crystal  space group  functional  ΔH_f [eV per atom]
SrLaRh2N2  P-4m2  ML-r2SCAN  -0.86
Ba2AlAtO6  Fm-3m  ML-r²SCAN+U  -2.35